PbHfO₃/SrHf₀.₇₅Sn₀.₂₅O₃ heterojunction on a (001) CaSnO₃ substrate / an ML model of a dielectric-dependent hybrid+SOC (remark: this method failed a lab check) / VBO (first layer relative to the second layer): 1.4 eV
LaSc0.75In0.25O3/Sr0.5Pb0.5Hf0.75Ti0.25O3 on PbZr0.75Ti0.25O3(001) / an ML model of a dielectric-dependent hybrid+SOC (remark: this method failed a lab check) / VBO (first layer relative to the second layer): -0.8 eV
K₀.₅Ag₀.₅NbO₃/BiLuO₃ heterojunction on a (001) GaAlO₃ substrate / an ML model of a dielectric-dependent hybrid+SOC (remark: this method failed a lab check) / VBO (first layer relative to the second layer): -0.7 eV
LaAl0.5Lu0.5O3/CaZrO3 on LaInO3(001) / an ML model of a dielectric-dependent hybrid+SOC (remark: this method failed a lab check) / VBO (first layer relative to the second layer): 0.7 eV